# Approximate values from a learned model for real and hypothetical materials (not simulated directly)

formula & symmetry & system & theory & remark & result \\
\hline
Ca$_2$CuAu$_2$ & C2/c, No. 15 & - & ML-r2SCAN & - & intrinsic resistivity at 300 K 19.0 uOhm cm \\
amorphous Co$_{0.35}$Fe$_{0.31}$Y$_{0.2}$Ni$_{0.14}$ & - & - & ML-r2SCAN & a learned potential made the glass & formation energy 0.01 eV per atom \\
Cd$_2$H$_2$Pb$_2$SeI$_4$O$_{18}$ & P$\bar{1}$, No. 2 & - & ML-r2SCAN & - & conduction-band effective mass 1.56 m_e \\
Mg2CdZn2Se5 & I-4m2 & - & ML-r2SCAN & - & heat of formation -1.06 eV per atom \\
FePd$_2$O$_6$ & P$\bar{3}$1m, No. 162 & - & ML-r2SCAN+rVV10 & without LO-TO splitting & highest Γ-point phonon frequency 586 cm-1 \\
ZnCa$_2$Se$_3$ & Cc, No. 9 & Ca monovacancy (V$_{\mathrm{Ca}}$), in the growth that favours it most & ML-r2SCAN with HSE06 band edges & further charges may be stable & formation energy ΔE$_f$ with the Fermi level at the center of the bandgap 1.01 eV \\
Ag$_4$HgGe$_2$Te$_7$ & P$\bar{4}$3m, No. 215 & neutral Hg monovacancy (V$_{\mathrm{Hg}}$), Hg-rich & ML-r2SCAN & - & defect formation enthalpy ΔH$_f$ 0.87 eV \\
HgNiO2 & R-3m & Cl on O's site & ML-r2SCAN with HSE06 band edges & further charges may be stable & donor level (0/+1) above E$_v$ 1.83 eV \\
TiMnPtAl & F$\bar{4}$3m, No. 216 & - & ML-r2SCAN & - & ε$_s$ 48.7 \\
amorphous Al2O3 on monolayer MoSe2 & - & - & ML-r2SCAN with hybrid band edges & a learned potential made the glass; this method failed a lab check & electron tunneling barrier 1.70 eV \\
Rh2O3(II)-type Al$_2$O$_3$ & - & substitutional vanadium on the Al site & ML-r2SCAN with HSE06 band edges & further charges may be stable & acceptor ionization energy (-1/0) 5.23 eV \\
ScAg/AlGaN$_2$ (10$\bar{1}$0) metal-semiconductor junction & - & - & ML-r2SCAN & - & specific interfacial energy -1.54 J m⁻² \\
Ga in Al at 750 K & - & - & ML-r2SCAN & - & grain boundary segregation free energy -0.24 eV \\
CaFeInCl$_5$ & C2/c, No. 15 & - & ML-HSE06 & - & predicted electronic band gap 3.98 eV \\
amorphous Ta$_{0.5}$Pb$_{0.37}$Ti$_{0.13}$O$_{1.88}$ & - & - & ML-r2SCAN with HSE06's shift & a learned potential made the glass; this method failed a lab check & predicted optical band gap (Tauc) 4.00 eV \\
Li$_4$Be$_3$O$_5$ & C2, No. 5 & Be vacancy hopping, ion charge: 3, path: the easiest & ML-HSE06 on a learned potential's paths & - & activation energy for migration 1.26 eV \\
bilayer In$_2$Se$_5$ & - & - & ML-r2SCAN+rVV10 & this method failed a lab check & reversible work of separation per unit interface area 0.317 J m⁻² \\
CaY2(P2O7)2 & P-1 & (112) surface, from the bulk band edges & ML-r2SCAN+U & - & ionization energy 8.21 eV \\
Ca$_2$S$_7$Br (001) surface & P2$_1$/m, No. 11 & - & ML-r2SCAN & - & ionization energy 5.81 eV \\
VTi$_3$O$_8$ & P2/m, No. 10 & - & ML-r2SCAN+U & - & heat of formation -3.08 eV per atom \\
film of a-YTaO$_4$ on GaN & - & - & ML-r2SCAN with hybrid band edges & a learned potential made the glass; this method failed a lab check & electron tunneling barrier 1.56 eV \\
amorphous SiO2/HfO2 with an oxide layer of 75% Ba and 25% P & - & - & ML-r2SCAN & a learned potential made the glass; this method failed a lab check; the HfO2 is largely crystalline & threshold voltage shift -1.180 V \\
NdTi5Ge2Ru2W & Cmmm & - & ML-PBEsol & - & intrinsic resistivity at 300 K 58 uOhm cm \\
Mg$_4$TeSe$_2$S (102) surface & I$\bar{4}$2m, No. 121 & from the bulk band edges & ML-HSE06 & - & ionization energy 6.53 eV \\
La$_{10}$Ga$_2$Cu$_8$Si$_3$As$_{15}$Pd$_{12}$ & P1, No. 1 & - & ML-r2SCAN & - & compression modulus 107 GPa \\
amorphous Ga$_{0.2}$Ge$_{0.18}$Sb$_{0.1}$Se$_{0.26}$S$_{0.26}$ & - & - & ML-HSE06 & a learned potential made the glass & predicted energy gap excluding band tails 2.10 eV \\
Na2Ca2Zr2Ga2GeO12 & Pmc21 & - & ML-r2SCAN & - & hole mass 3.3 m_e \\
junction between Hg$_{0.25}$Cd$_{0.6875}$Mg$_{0.0625}$Te and Cd$_x$Mg$_{1-x}$Te (x = 0.875) grown on Zn$_{0.25}$Mg$_{0.75}$Te(001) & - & - & ML-HSE06 + SOC & this method failed a lab check & conduction band offset (Cd$_{0.875}$Mg$_{0.125}$Te relative to Hg$_{0.25}$Cd$_{0.6875}$Mg$_{0.0625}$Te) 0.40 eV \\
Ti$_3$Al (0001)/AlGaN$_2$ (010) [wurtzite (10-10)] stack & - & - & ML-r2SCAN+rVV10 with HSE06 band edges & this method failed a lab check & Schottky barrier height for electrons 1.63 eV \\
SrTa$_5$Zn$_2$AsO$_{18}$ (310) surface & Pna2$_1$, No. 33 & - & ML-r2SCAN & - & ionization energy 6.75 eV \\
DyGeAsO & R$\bar{3}$m, No. 166 & - & ML-r2SCAN & - & ion-clamped dielectric constant 10.4 \\
NaCe2Tl4Se6S & P4/n & - & ML-r2SCANh & - & ion-clamped dielectric constant 8.7 \\